Surrogate-model predictions

At the ML-predicted HSE06 level, the Sn(Ga)–V(Ga) complex in gallium antimonide GaSb (remark: shallow levels aren't counted) shows a (-/2-) level relative to the valence band maximum of 0.22 eV.

At the ML-estimated HSE06 level, the Hf(Al)–Beᵢ complex in aluminum nitride AlN (remark: shallow levels aren't counted) shows a (+/0) level relative to the valence band maximum of 4.64 eV.

At the surrogate HSE06 level, the Y(Al)–Naᵢ complex in sapphire (Al₂O₃) (remark: shallow levels aren't counted) shows a (+/-) level relative to the valence band maximum of 7.31 eV.

According to surrogate HSE06, the O(N)–Beᵢ complex in gallium nitride GaN (remark: shallow levels aren't counted) has a (3+/+) level relative to the valence band maximum of 2.56 eV.

At the ML-predicted HSE06 level, the F(Se)–In(W) complex in 2H-WSe₂ (remark: shallow levels aren't counted) shows a (0/-) level relative to the valence band maximum of 0.12 eV.

According to ML-estimated HSE06, the Ge(C)–Sn(C) complex in 3C-SiC (F4̄3m, No. 216) (remark: shallow levels aren't counted) has a (2+/+) level relative to the valence band maximum of 0.49 eV.

According to ML-predicted HSE06, the O(Hf)–Kᵢ complex in ordered Hf₀.₅Zr₀.₅O₂ (Pc, No. 7) (ordered alloy) (remark: shallow levels aren't counted) has a (5-/6-) level relative to the valence band maximum of 5.48 eV.

At the ML-estimated HSE06 level, Sn on Hf's site next to interstitial C in monoclinic HfO2 (P21/c) (remark: shallow levels aren't counted) shows a (2-/4-) level relative to the valence band maximum of 4.9 eV.

At the estimated HSE06 level, the Nb(Mg)–Cuᵢ complex in magnesium oxide MgO (remark: shallow levels aren't counted) shows a (4+/3+) level relative to the valence band maximum of 2.11 eV.

At the surrogate HSE06 level, the As(Si)–Feᵢ complex in Si (remark: shallow levels aren't counted) shows a (+/0) level relative to the valence band maximum of 1.05 eV.

According to ML-estimated HSE06, Fe on Ga's site next to interstitial C in beta-Ga2O3 (C2/m) (remark: shallow levels aren't counted) has a (3+/2+) level relative to the valence band maximum of 0.27 eV.

At the ML-HSE06 level, the Al(Zr)–Li(Zr) complex in monoclinic ZrO₂ (remark: shallow levels aren't counted) shows a (+/0) level relative to the valence band maximum of 0.64 eV.